Machine-learning estimates, not calculations

When a defect pair of N on the O site and Y on the Ga site in beta-gallium sesquioxide is calculated with ML-hybrid DFT (HSE06) (remark: shallow levels aren't counted), the donor level (+1/0) above E_v is 1.77 eV. When a defect pair of a vacancy on the O sublattice and Cr at an interstitial site in polar orthorhombic hafnium(IV) oxide (Pca2_1, no. 29) is calculated with ML-hybrid DFT (HSE06) (remark: shallow levels aren't counted), the transition level (+4/+3) above E_v is 2.59 eV. When a defect pair of O on the As site and Cr at an interstitial site in zinc-blende gallium monoarsenide is calculated with ML-hybrid DFT (HSE06) (remark: shallow levels aren't counted), the donor level (+1/0) above E_v is 0.72 eV. When a defect pair of F on the P site and Sc on the Ga site in 3C-gallium monophosphide is calculated with ML-predicted hybrid DFT (HSE06) (remark: shallow levels aren't counted), the donor level (+1/0) above E_v is 1.04 eV. When a defect pair of Au on a lattice site and Cu at an interstitial site in diamond cubic elemental silicon (Fd-3m, no. 227) is calculated with ML-predicted hybrid DFT (HSE06) (remark: shallow levels aren't counted), the donor level (+1/0) above E_v is 0.31 eV. We ran ML-estimated hybrid DFT (HSE06) on a defect pair of a vacancy on the O sublattice and Na at an interstitial site in hexagonal lanthanum sesquioxide (remark: shallow levels aren't counted) and found that its transition level (+1/-1) above E_v is 4.77 eV. When a defect pair of C on the Al site and Na on the Al site in rhombohedral lanthanum aluminium oxide is calculated with ML-predicted hybrid DFT (HSE06) (remark: shallow levels aren't counted), the donor level (+1/0) above E_v is 0.99 eV. When a defect pair of Na on the In site and H at an interstitial site in bixbyite diindium trioxide (Ia-3, no. 206) is calculated with ML-estimated hybrid DFT (HSE06) (remark: shallow levels aren't counted), the acceptor level (0/-1) above E_v is 0.71 eV. We ran surrogate hybrid DFT (HSE06) on a defect pair of a vacancy on the C sublattice and Li at an interstitial site in 4H-carborundum (P6_3mc, no. 186) (remark: shallow levels aren't counted) and found that its triple donor level (+3/+2) above E_v is 0.78 eV. We ran surrogate hybrid DFT (HSE06) on P on Ga's site next to a vacancy of Ga in wurtzite GaN (P63mc) (remark: shallow levels aren't counted) and found that its donor level (+1/0) above E_v is 1.16 eV. When a defect pair of a vacancy on the B sublattice and Cr at an interstitial site in hexagonal boron nitride is calculated with estimated hybrid DFT (HSE06) (remark: shallow levels aren't counted), the double acceptor level (-1/-2) above E_v is 5.46 eV. When interstitial Mn next to interstitial O in MgO (Fm-3m) is calculated with ML-predicted hybrid DFT (HSE06) (remark: shallow levels aren't counted), the donor level (+1/0) above E_v is 3.83 eV. When Al on Si's site next to Zr on Si's site in β-Si3N4 (P63/m) is calculated with ML-hybrid DFT (HSE06) (remark: shallow levels aren't counted), the double acceptor level (-1/-2) above E_v is 5.03 eV. When a defect pair of Ag on the Al site and Ta on the Al site in α-aluminum(III) oxide (R-3c, no. 167) is calculated with surrogate hybrid DFT (HSE06) (remark: shallow levels aren't counted), the transition level (-3/-4) above E_v is 8.09 eV. When a defect pair of Mn on the Zr site and the O self-interstitial in ordered Hf0.5Zr0.5O2 (Pc, no. 7) (atomically ordered alloy) is calculated with estimated hybrid DFT (HSE06) (remark: shallow levels aren't counted), the triple donor level (+3/+2) above E_v is 0.76 eV. We ran ML-hybrid DFT (HSE06) on Mn on Ga's site next to Sn on Ga's site in InGaZnO4 (P2/m) (an ordered alloy) (remark: shallow levels aren't counted) and found that its triple donor level (+3/+2) above E_v is 0.04 eV. When a defect pair of K on the Sc site and Si on the O site in cubic scandium sesquioxide is calculated with ML-predicted hybrid DFT (HSE06) (remark: shallow levels aren't counted), the transition level (0/-2) above E_v is 3.72 eV. We ran ML-hybrid DFT (HSE06) on a defect pair of Ag on the Si site and C on the Si site in α-quartz silicon(IV) oxide (remark: shallow levels aren't counted) and found that its acceptor level (0/-1) above E_v is 1.95 eV. When a defect pair of Be at an interstitial site and Ni at an interstitial site in wurtzite aluminium nitride is calculated with estimated hybrid DFT (HSE06) (remark: shallow levels aren't counted), the transition level (+2/0) above E_v is 3.75 eV. We ran ML-estimated hybrid DFT (HSE06) on a defect pair of Li on the Ge site and Sn on the Ge site in quartz-type germanium(IV) oxide (remark: shallow levels aren't counted) and found that its double acceptor level (-1/-2) above E_v is 3.31 eV. When a defect pair of N on the P site and a vacancy on the P sublattice in zinc-blende indium monophosphide is calculated with ML-predicted hybrid DFT (HSE06) (remark: shallow levels aren't counted), the transition level (+1/-1) above E_v is 1.07 eV.